Estimated by a model fitted to DFT

crystal & method & remark & work of separation [J/m²] \\
\hline
P-421c Pd4Se(110) on Fm-3m NbC(100) & ML-r2SCAN+rVV10 & - & 2.96 \\
Pbam Ti9Se2(010) on Im-3m W(110) & ML-r2SCAN+rVV10 & - & 3.47 \\
C49 ZrSi$_{2}$(010) grown on MgCu2-type YPt$_{2}$(110) & ML-r2SCAN+rVV10 & - & 3.85 \\
P-6m2 WC(10-10) on P63/mmc Ru(10-11) & ML-r2SCAN+rVV10 & - & 5.44 \\
P4/mmm MnPd(101) on Fm-3m Pd(100) & ML-r2SCAN+rVV10 & - & 3.89 \\
tetragonal MoSi$_{2}$(110) grown on rhombohedral RbTmS$_{2}$(10$\bar{1}$4) & ML-r2SCAN+rVV10 & this method failed a lab check: work of separation & 1.12 \\
trigonal SnS$_{2}$(0001) grown on rhombohedral SbI$_{3}$(0001) & ML-r2SCAN+rVV10 & - & 0.2 \\
TaN-ended Ta$_{2}$N(10$\bar{1}$1) (ε-Fe2N type) covered by Fe(110) & ML-r2SCAN+rVV10 & this method has passed no lab check, and failed one on pairs that react & 3.34 \\